Formula & Space group & Method & Phonon contribution to the Helmholtz free energy (T = 200 K) [meV per atom] \\
\hline
NbCo$_3$C$_4$ & Pm$\bar{3}$m, #221 & ML-DFT-r2SCAN & 66.2 \\
In2GeSe & I-42d & ML-r²SCAN+rVV10 & -9.2 \\
orthorhombic thulium platinum silicide TmPt$_2$Si$_2$ & Imm2 & ML-DFT-r2SCAN & 8.0 \\
BaMg2TiCoN4 & P1 & ML-DFT-r2SCAN & 52.8 \\
Ga$_5$Si$_{15}$Ge$_{15}$P$_2$N$_3$ & C2, #5 & ML-DFT-r2SCAN & 37.1 \\
Ni$_2$SrB$_4$ & Fddd, #70 & ML-DFT-r2SCAN & 66.5 \\
CaMgInAg6 & I4/mmm & ML-DFT-r2SCAN & -16.4 \\
Ti$_8$Mn$_4$Sr & I4/mmm, #139 & ML-DFT-r2SCAN & 13.7 \\
Pr$_2$OS$_2$ & Pnma, #62 & ML-DFT-r2SCAN & 19.7 \\
HgPbK$_2$F$_8$ & P2/m, #10 & ML-DFT-r2SCAN & 14.5 \\
In2SiTe5 & Pbam & ML-DFT-r2SCAN & -17.8 \\
C$_8$H$_{10}$BaN$_4$O$_8$ & P$\bar{1}$, #2 & ML-DFT-r2SCAN & 178.6 \\
ZnSrGe & P6$_3$/mmc, #194 & ML-DFT-r2SCAN & -6.4 \\
Sr4Ti3PtO12 & P4/m & ML-DFT-r2SCAN & 48.0 \\
Sr2MgFeO6 & Fm-3m & ML-r²SCAN+U & 47.7 \\
Zn$_4$Nb$_2$As$_7$P$_8$ & C2/m, #12 & ML-DFT-r2SCAN & 20.6 \\
ScYLi$_2$C$_2$ & P$\bar{4}$m2, #115 & ML-DFT-r2SCAN & 58.4 \\
Ba4Sc2Hf2O11 & C2 & ML-DFT-r2SCAN & 36.4 \\
SnSr$_4$Te$_5$ & I4, #79 & ML-r²SCAN+rVV10 & -23.3 \\
Rh$_4$GaLiO$_8$ & F$\bar{4}$3m, #216 & ML-DFT-r2SCAN & 67.3 \\
Sn$_2$ZrHfO$_6$ & Pc, #7 & ML-r²SCAN+U & 41.8 \\
diiron silicide (Fe$_2$Si) & P$\bar{3}$m1, #164 & ML-DFT-r2SCAN & 43.5 \\
Tl2Hg2ZnS4 & C2/c & ML-r²SCAN+rVV10 & -17.5 \\
perovskite dysprosium cobaltite & - & ML-r²SCAN+U & 61.2 \\